# Machine-learning estimates for possibly hypothetical materials (not first-principles results)

| Compound | Symmetry | System | Theory | Remark | Formation energy with the Fermi level at midgap [eV] |
|---|---|---|---|---|---|
| BiCuO₂ | P2₁/m | gold substitutional on bismuth (AuBi), defect formation energy minimized over growth conditions | ML-r2SCAN+rVV10 with HSE06 band edges | further charges may be stable | 1.64 |